Estimates from a network trained on simulations for materials that may not exist

compound; symmetry; system; method; remark; result
fcc gold; -; isolated Ru solute atom; ML-r²SCAN; -; enthalpy of dissolution of the solute from its elemental form 1.41 eV
Fe2SNi2Pt; P4/mmm; (101) surface; ML-r²SCAN; -; workfunction 4.59 eV
In₀.₁₂₅Ga₀.₈₇₅As₀.₁₈₇₅Sb₀.₈₁₂₅/aluminum phosphide heterojunction, coherently strained to (001)-oriented GaAs; -; -; ML-HSE06 + spin-orbit coupling; this method failed a lab check; VBO (In₀.₁₂₅Ga₀.₈₇₅As₀.₁₈₇₅Sb₀.₈₁₂₅ relative to AlP) 1.92 eV
a-Sn₀.₄₁In₀.₄Ge₀.₁₉O₁.₈; -; -; ML-r2SCAN+rVV10; a learned potential made the glass; formation energy per atom -1.76 eV per atom
Ba2CaTi3O9; I-43m; (110) surface; ML-r²SCAN; -; valence band maximum below the vacuum level 6.23 eV
CrN; Fm-3m; (111) surface; ML-r²SCAN; -; surface energy per unit area 3.25 J m-2
YPt₃/CdZnTe₂(110) interface; -; -; ML-r²SCAN; -; interface energy per unit area 0.40 J m-2
Cd₂ZnO₃; Cmc2₁, orthorhombic; carriers: electrons; ML-HSE06 with spin-orbit coupling where it matters, over all directions; -; me* 0.147 m0
rhombohedral Ba₃As₂O₈(0001)/monoclinic bismuth diselenide (101̄) junction; -; -; ML-r2SCAN+rVV10 with HSE06 band edges; -; VBO (Ba₃As₂O₈ relative to BiSe₂) -1.53 eV
HfRh/Ga₂AsSb(001) interface; -; -; ML-r2SCAN with HSE06 band edges; this method failed a lab check; barrier height ΦBn 0.03 eV
InGaFe₅O₇; R3c, rhombohedral; -; ML-r2SCAN+U; -; estimated band gap Eg 0.96 eV
monoclinic tantalum diantimonide (201̄)/hexagonal thallium indium disulfide (0001); -; -; ML-r2SCAN+rVV10; this method failed a lab check; interface separation energy 0.31 J m-2